Estimates, from a fitted model

Columns: ML-estimated volume per atom [Å³]; ML-estimated thermal conductivity [W/(m K)]
Ce5H16Se16 (No. 4), 19.44, 1.43
Rb2Na10AgIO10 (No. 2), 15.50, 1.36
Ba5InCo2S11, 25.5, 0.86
Ti2V2O9, 13.56, 3.91
CsGdNiS3, 25.7, 1.10
CCd0.44Mg0.56O3, 10.20, 4.09
Na2Zr3OCl12, 25.7, 0.99
Tb3AlC, 23.1, 2.78
CuNi2O3, 9.39, 9.4
NaAs4Br0.95Cl0.05O6, 16.85, 2.19
BaYCuSe3 (No. 63), 25.6, 1.26
Ba2SrMoO6, 15.65, 1.55
KNdSe2O8, 14.59, 2.00
CuAg4C4S6N4, 19.15, 0.78
PrZnB5O10, 9.27, 3.98
Al7H9PdF2N, 11.59, 4.03
Ga0.4Sb0.6, 27.9, 4.90
Ho0.94Dy0.06Tl, 26.2, 16.0
GdN5IO11, 14.87, 1.38
H10I4N5O2, 15.14, 1.05
Pr3Ru2S10, 20.0, 2.15
CaLaC2O6F, 11.96, 1.82
La4Pr6Ga5F4 (No. 140), 24.1, 6.0
NaCoTe2, 24.0, 2.91
HfTiW2, 17.49, 31.2
K4As3, 32.7, 0.87
Na2CuPr4O8, 14.18, 1.83
C3N3NaO3Sr, 12.25, 2.08
Rb2GeAs2O8, 15.64, 1.94
ScZnO2, 12.24, 6.2
CaMg6Ge6 (No. 191), 21.0, 7.6
Cs3Ta2AsSe11 (No. 14), 31.2, 0.54